# A fitted model's guesses for real and hypothetical materials (not first-principles results)

ML-DFT (r2SCAN) predicts that Ca2 Ni5 Sc2 Sr4 Zn9 [Amm2] has a plasma frequency of 3.19 eV. ML-HSE06+SOC gives a GaP/Si1−xGex (x = 0.59375) heterostructure, strained to AlSb (001) (remark: this method failed a lab check) an electron barrier from the first layer into the second of -0.15 eV. ML-r2SCAN with HSE06 band edges gives Dy on Li's site in LiTa3O8 [C2/c] (in the growth that favours it most) (remark: further charges may be stable) a formation energy with Fermi level in mid gap of -2.57 eV. ML-hybrid DFT (HSE06) gives C8H20GeCuI5N [P-1] a predicted band gap of 2.23 eV.